orthorhombic TiCdCs₂O₄ (space group Fddd, #70) by ML-r2SCAN+rVV10 shifted to the HSE06 gap → zero-frequency electronic birefringence Δn(0) 0.049
rhombohedral OsKBr₆ (space group R3̄m, #166) by ML-r2SCAN+rVV10 shifted to the HSE06 gap → zero-frequency electronic birefringence Δn(0) 0.098